1. HfRh3/4H-SiC(000-1) metal-semiconductor junction: ML-r²SCAN with HSE06 band edges (remark: this method failed a lab check) Schottky barrier Φ_n 1.29 eV
2. Zr3Ga2/4H-SiC(000-1) metal-semiconductor junction: ML-r²SCAN with HSE06 band edges (remark: this method failed a lab check) Schottky barrier Φ_n 1.37 eV
3. ScGa2/Ge(111) metal-semiconductor junction: ML-r²SCAN with HSE06 band edges (remark: this method failed a lab check) Schottky barrier Φ_n 0.36 eV
4. ScAg4 on AlGaN2(0001): ML-r²SCAN with HSE06 band edges (remark: this method failed a lab check) Schottky barrier Φ_n 1.78 eV